Calculated results with some random noise added

Within approximate HSE06, the Y_Al–Zn_Al complex in sapphire (Al2O3) is found to have an Eb ((Y_Al–Zn_Al)[-1] formed from Y_Al[0] + Zn_Al[-1], positive = bound) of 0.05 eV. The N_S–P_S complex in molybdenite (MoS2) (P63/mmc) was studied in approximate HSE06, where its Eb ((N_S–P_S)[0] formed from N_S[0] + P_S[-1] + h⁺, positive = bound) equals 1.05 eV. The Al_Zr–Va_O complex in ordered Hf0.5Zr0.5O2 (Pc) (ordered mixed crystal) was studied in approximate HSE06, where its Eb ((Al_Zr–Va_O)[+2] formed from Al_Zr[0] + Va_O[+2], positive = bound) equals 1.27 eV. The P_Si–O_i complex in beta-Si3N4 was studied in approximate HSE06, where its Eb ((P_Si–O_i)[0] formed from P_Si[+1] + O_i[-1], positive = bound) equals 0.9 eV.